Machine-learning estimates, not calculations

1. cubic ZrIr3(110)/fcc rhodium(110) interface: ML-estimated r2SCAN+rVV10 ideal work of separation (W_sep) 6.32 J/m²
2. Fm-3m Ag(100) on Pbcn V2C(110): ML-estimated r2SCAN+rVV10 ideal work of separation (W_sep) 3.01 J/m²
3. P6/mmm YSi2(10-11) on P63/mmc Li3As(10-10): ML-estimated r2SCAN+rVV10 (remark: this method failed a lab check: work of separation) ideal work of separation (W_sep) 0.78 J/m²
4. tetragonal Ti5Te4(100)/rhombohedral barium hexafluorostannate (01-12) interface: ML-estimated r2SCAN+rVV10 (remark: this method failed a lab check: work of separation) ideal work of separation (W_sep) 0.46 J/m²
5. bcc niobium(111)/L12 NbRh3(111) interface: ML-estimated r2SCAN+rVV10 ideal work of separation (W_sep) 4.34 J/m²
6. hexagonal chromium aluminum carbide (10-10)/orthorhombic vanadium monoboride (111) interface: ML-estimated r2SCAN+rVV10 ideal work of separation (W_sep) 3.02 J/m²
7. hexagonal pentatitanium trisilicide (0001)/hexagonal boron nitride (0001) interface: ML-estimated r2SCAN+rVV10 (remark: this method failed a lab check: work of separation) ideal work of separation (W_sep) 0.78 J/m²
8. P4/mmm MnPt(101) on Pmmn Cu3Sn(100): ML-estimated r2SCAN+rVV10 ideal work of separation (W_sep) 3.05 J/m²
9. rhombohedral nickel(II) sulfide (11-20)/tetragonal titanium trialuminide (112) interface: ML-estimated r2SCAN+rVV10 ideal work of separation (W_sep) 2.49 J/m²
10. marcasite-type copper diselenide (010)/fcc platinum(111) interface: ML-estimated r2SCAN+rVV10 ideal work of separation (W_sep) 1.86 J/m²
11. CsCl-type NdCd(100)/hexagonal zirconium(0001) interface: ML-estimated r2SCAN+rVV10 ideal work of separation (W_sep) 2.72 J/m²
12. orthorhombic YGe(010)/cubic ScPdSb(110) interface: ML-estimated r2SCAN+rVV10 (remark: this method failed a lab check: work of separation) ideal work of separation (W_sep) 1.91 J/m²
13. fluorite-type PtIn2(111)/α-Ti3AlC2(0001) interface: ML-estimated r2SCAN+rVV10 ideal work of separation (W_sep) 2.92 J/m²
14. tetragonal Ir3Si(101)/tetragonal molybdenum dioxide (100) interface: ML-estimated r2SCAN+rVV10 ideal work of separation (W_sep) 2.28 J/m²
15. tetragonal molybdenum dioxide (101)/hexagonal Pt2B(0001) interface: ML-estimated r2SCAN+rVV10 ideal work of separation (W_sep) 2.49 J/m²
16. orthorhombic germanium monosulfide (100)/cubic gallium antimonide (111)A interface: ML-estimated r2SCAN+rVV10 ideal work of separation (W_sep) 0.44 J/m²